This document contains no calculations or measurements, only machine-learned estimates of what each named method would give. Some random noise has been added.

The surrogate HSE06 data give the neutral-pair binding energy (positive when the pair is more stable than its separate neutral parts) for interstitial Ta and one N atom in an interstitial position side by side in litharge-type SnO as about 1.73 eV.
System: the nearest-neighbour configuration of F at a site normally held by Ge and the Br_Ge substitutional defect in SiGe (F-43m); functional: surrogate HSE06; binding energy (cost of moving the two defects far apart, all species neutral): 2.3 eV.
The surrogate r2SCAN dopant segregation energy for interstitial Co located at the Ge(110)/Pt boundary (remark: an idealized interface) is -2.19 eV.
The defect-defect binding energy that surrogate HSE06 assigns to the nearest-neighbour pair of substitutional Zr on the Ce site and the Fe interstitial in fluorite CeO2 (remark: all defects neutral) is 1.6 eV.
The surrogate HSE06 functional places the pairing energy (isolated neutral defects minus neutral pair, positive if bound) for the nearest-neighbour configuration of Na substituting for Si and an interstitial Ag atom in Si (Fd-3m) at 2.7 eV.
Question: For the As2Zn2V cluster in germanium, what is the full dissociation energy (cost of separating the cluster into a vacancy and individual dopants, all neutral) in surrogate HSE06? Answer: 5.1 eV.
In the surrogate HSE06 description of an extra vanadium atom between lattice sites in the first coordination shell of the C-on-Si substitution in SiGe, ordered as zinc blende (the real alloy is random), the binding energy (neutral pair relative to its separate neutral parts, positive if bound) is 1.1 eV.
For the interstitial trapping energy (energy before capture minus energy after, neutral charge states throughout) for a dopant-vacancy complex of composition GaV in silicon after capturing interstitial Al, the surrogate HSE06 value is about 5.50 eV.
The surrogate HSE06 prediction for the pair binding energy (energy of the isolated neutral defects minus that of the neutral pair) of a single Si atom replacing Ge paired with the Zn-on-Ge substitution at nearest-neighbour distance in germanium is 0.11 eV.
Surrogate HSE06 defect binding energy (pair and separate parts all uncharged, positive means bound) for the first-neighbour pair formed by interstitial Mo and substitutional Al in Si: 1.7 eV.
The surrogate HSE06 binding energy (cost of moving the two defects far apart, all species neutral) for Mn at a site normally held by Zr and an interstitial Cr atom in adjacent positions in the Hf0.5Zr0.5O2 in hafnia's polar orthorhombic form, with Hf and Zr in alternate (001) planes lattice is 6.9 eV.
The pair binding energy (neutral charge states, negative if unbound) obtained with surrogate HSE06 for a pair of adjacent defects in GaP comprising the Zr_i defect and the F-on-P substitution is 1.5 eV.
The surrogate r2SCAN+rVV10 data give the work of adhesion (energy per area to part the interface into relaxed surfaces, leaving the impurity where the energy is lower) for the Sb(0001)/NiSi(011) (MnP structure) interface with 6.0e14 H atoms per square centimetre (remark: this method has passed no lab check, and failed one on pairs that react) as 0.5 J/m2.
For NaCl(001) (rock salt structure) covered first with 10.3 atoms/nm² of B and then with Ta(110) (remark: this method failed a lab check: a work of adhesion's change between two substrates), the relaxed separation energy per unit area expected from surrogate r2SCAN+rVV10 is 0.2 J/m2.
Checked the surrogate r2SCAN impurity-modified work of separation for Ag(111) on Si-ended V3Si(111) (A15 structure) with a sheet density of 4.4e14 F atoms per cm² where the two meet (remark: not checked against measurements) and got 0.42 J/m².
